Output of a DFT surrogate (not calculations):

* hexagonal Cr4AlGaC2 (P-6m2): ML-r2SCAN longitudinal acoustic velocity 7.2 km/s
* tetragonal Y4HfSb5 (I4/m): ML-r²SCAN+rVV10 longitudinal acoustic velocity 4.4 km/s
* CsTiCl3 (C2/m): ML-r²SCAN+rVV10 longitudinal acoustic velocity 3.1 km/s
* monoclinic IrTeSeS3 (C2/m): ML-r²SCAN+rVV10 longitudinal acoustic velocity 3.3 km/s
* MoSr4Au (Pmmm): ML-r2SCAN longitudinal acoustic velocity 2.9 km/s
* monoclinic Ni3AgGe4 (Pm): ML-r2SCAN longitudinal acoustic velocity 4.9 km/s
* trigonal Cd2ZrAs2 (P-3m1): ML-r2SCAN longitudinal acoustic velocity 3.8 km/s
* CaBe2Ge2-type LaIr2Si2: ML-r2SCAN longitudinal acoustic velocity 5.0 km/s
* Cu6Li (R-3): ML-r2SCAN longitudinal acoustic velocity 5.0 km/s
* monoclinic Hf2AgAs (P21/m): ML-r2SCAN longitudinal acoustic velocity 4.3 km/s
* orthorhombic YIrSi3 (C2221): ML-r2SCAN longitudinal acoustic velocity 5.7 km/s
* tetragonal Ni9SnGe2 (P4/mmm): ML-r2SCAN longitudinal acoustic velocity 5.9 km/s
* monoclinic Li2In2SiS6 (Cc): ML-r2SCAN longitudinal acoustic velocity 4.2 km/s
* Mg2Zn2P2H11C3O8 (P-1): ML-r²SCAN+rVV10 longitudinal acoustic velocity 4.8 km/s
* rock-salt cerium monophosphide: ML-r²SCAN+rVV10 longitudinal acoustic velocity 5.1 km/s
* trigonal W2Ga5 (P-3): ML-r2SCAN longitudinal acoustic velocity 4.9 km/s
* monoclinic Cu5Ge2S7 (Cc): ML-r2SCAN longitudinal acoustic velocity 5.3 km/s
* tetragonal Tm4Al3IrW9Au (I4/mmm): ML-r2SCAN longitudinal acoustic velocity 4.4 km/s
* orthorhombic Sc20Ga7Co6CuIr (Amm2): ML-r2SCAN longitudinal acoustic velocity 5.3 km/s
* rhombohedral BLa3O6 (R-3): ML-r2SCAN longitudinal acoustic velocity 5.6 km/s
* ErFe3(YO3)4 (R32): ML-r²SCAN+U longitudinal acoustic velocity 6.6 km/s
* LaCuGa2Al4 (P4/nmm): ML-r2SCAN longitudinal acoustic velocity 5.7 km/s
* orthorhombic CaAc2O4 (Cmcm): ML-r2SCAN longitudinal acoustic velocity 4.2 km/s
* triclinic C2H14S6O6P2Zn (P1): ML-r²SCAN+rVV10 longitudinal acoustic velocity 3.6 km/s
* orthorhombic Y2PtSc3 (Fmmm): ML-r2SCAN longitudinal acoustic velocity 4.2 km/s
* orthorhombic EuCuZn (Pnma): ML-r2SCAN longitudinal acoustic velocity 3.2 km/s
* hexagonal Be2Cr9S6 (P-62m): ML-r2SCAN longitudinal acoustic velocity 5.2 km/s
* orthorhombic Zr2As2O9 (Cmcm): ML-r2SCAN longitudinal acoustic velocity 6.9 km/s
* tetragonal yttrium oxysulphate (I41/acd): ML-r2SCAN longitudinal acoustic velocity 6.7 km/s
* monoclinic Mg2ZnS3 (Cc): ML-r²SCAN+rVV10 longitudinal acoustic velocity 6.0 km/s
* monoclinic SrGa2SiS6 (C2/c): ML-r²SCAN+rVV10 longitudinal acoustic velocity 4.2 km/s
* monoclinic Pr3Be4Cu7Ge3Au2 (Pc): ML-r2SCAN longitudinal acoustic velocity 4.7 km/s